Formula & Space group & System & Method & Remark & Result \\
\hline
Hf3AlN(001)/Xe(100) interface & - & - & ML-r2SCAN+rVV10 & this method failed a lab check & interface separation energy 0.2 J m⁻² \\
amorphous Si56Co23Hf21 oxynitride with 46% N & - & - & ML-r2SCAN+rVV10 & a learned potential made the glass & E-modulus 139 GPa \\
Cd3SiO5 & P4/nmm & aluminum replacing cadmium, under the most favorable growth conditions for the defect & ML-r2SCAN with HSE06 band edges & further charges may be stable & midgap formation energy -0.7 eV \\
Sc2GeO5 & C2/c & - & ML-r2SCAN meta-GGA & - & K0 145 GPa \\
InMo6Ta6Co4GeC9 & C2/m & (001) surface & an ML model of the study of adsorption in HSE06+D4 (starting from r2SCAN's structures) & - & energy change on oxygen adsorption using the HSE06 hybrid functional with Grimme's D4 dispersion 0.6 eV \\
MgGaCuSi3 & F-43m & - & ML-GGA-PBEsol & - & room-temperature resistivity 23 μΩ-cm \\
Ti6Sm2O15 & P21 & - & ML-HSE06 hybrid DFT & 4f levels left out & estimated E_gap 4.2 eV \\
ZrV2Zn5 & R3m & (0001) surface & ML-r2SCAN meta-GGA & - & E_surf 1.7 J m⁻² \\
TeO3 & Pmma & - & ML-HSE06+D3 & - & estimated E_gap 2.7 eV \\
TiY6Se2S3 & C2/m & (201) surface & ML-r2SCAN+rVV10 & - & work function φ 3.1 eV \\
RhSmO3 & Pnma & - & ML-r2SCAN meta-GGA & without LO-TO splitting & ω_max(Γ) 613 1/cm \\
VAgF4 & P21/c & - & ML-r2SCAN meta-GGA & without LO-TO splitting & ω_max(Γ) 596 1/cm \\
KAuN4O12 & P21/c & - & ML-HSE06 hybrid DFT & - & estimated E_gap 4.1 eV \\
a-NbPbOx (Nb:Pb = 76:24) & - & - & ML-r2SCAN with HSE06's shift & a learned potential made the glass; this method failed a lab check & estimated Tauc gap 4.0 eV \\
solid solution of titanium in gold at a temperature of 700 K & - & - & ML-r2SCAN meta-GGA & - & intergranular segregation free energy -0.1 eV \\
InP0.375As0.625/Ga0.4375Al0.5625As heterojunction grown on GaAs(110) & - & - & ML-HSE06 + SOC & this method failed a lab check & conduction-band offset (Al0.5625Ga0.4375As minus InAs0.625P0.375) 0.8 eV \\
Sb(0001) on YAlO3(001) (orthorhombic perovskite structure) & - & - & ML-r2SCAN+rVV10 with HSE06 band edges & - & n-type Schottky barrier 4.0 eV \\
ZnK6As2Te & R-3m & - & ML-r2SCAN+rVV10 & - & estimated E_gap 1.3 eV \\
CaSr2Si2O7 & C2/c & (11-1) surface, from the bulk band edges & ML-HSE06 hybrid DFT & - & ionisation energy 6.9 eV \\
ZnSr2GeO5 & Cmc21 & - & ML-r2SCAN meta-GGA & - & effective mass of electrons 0.4 m_e \\
Pt(110)/KNdS2(10-14) & - & - & ML-r2SCAN+rVV10 with HSE06 band edges & this method failed a lab check; 4f levels left out & n-type Schottky barrier 1.1 eV \\
Os3Sr & P21/m & - & ML-rev-vdW-DF2 & - & ΔHf 0.2 eV atom⁻¹ \\
La0.5Bi0.5Sc0.5In0.5O3/SrZrO3 heterojunction grown on KTaO3(001) & - & - & an ML model of a dielectric-dependent hybrid + SOC & this method failed a lab check & conduction-band offset (SrZrO3 minus La0.5Bi0.5Sc0.5In0.5O3) 0.6 eV \\
Rh2NiCo2Fe2Tb2 & P-6m2 & (0001) surface & ML-r2SCAN meta-GGA & - & work function φ 3.3 eV \\